Ba5Sb2TeSe5S2 (No. 6), (011) facet by ML-r2SCAN → energy of filled surface states above the top of the valence band 0.247 eV
K2Hf(BO3)2 (No. 166), (10-17) facet by ML-r2SCAN → energy of filled surface states above the top of the valence band 0.498 eV
MgSc2Se4 (No. 227), (110) facet by ML-r2SCAN+rVV10 → energy of filled surface states above the top of the valence band 0.427 eV
ErCdAsO (No. 129), (102) facet by ML-r2SCAN → energy of filled surface states above the top of the valence band 0.482 eV